Estimates from a network trained on simulations for possibly hypothetical materials (not simulated directly).

ML-HSE run on GdRh3 (No. 63) finished: predicted energy band gap = 0.00 eV
ML-HSE run on Sr3Mg9Si16O44 (No. 9) finished: predicted energy band gap = 6.44 eV
ML-HSE run on Ba6Sc6Ga3MoO21 (No. 148) finished: predicted energy band gap = 3.03 eV
ML-HSE run on CuAs2Se (No. 156) finished: predicted energy band gap = 0.00 eV